Machine-learning estimates, not calculations

ML-r2SCAN+rVV10 predicts that a Cs2P3(111)/CdBr2(0001) stack has an interfacial work of separation of 0.29 J/m2. ML-r2SCAN+rVV10 gives a Pd(110)/BaPbO3(121) stack (remark: this method failed a lab check: work of separation) an interfacial work of separation of 1.92 J/m2. ML-r2SCAN+rVV10 predicts that an AlGaN2(100) [wurtzite (11-20)]/CaP(10-10) stack has an interfacial work of separation of 1.56 J/m2. ML-r2SCAN+rVV10 gives the La(111)/BaO-terminated BaSnO3(001) interface (remark: this method failed a lab check: a work of adhesion's change between two substrates) an interfacial work of separation of 1.21 J/m2.